Compound & Symmetry & Theory & Predicted energy band gap [eV] \\
\hline
NbAsO$_4$ & I-4 & ML-GW (G0W0 from r2SCAN) & 5.6 \\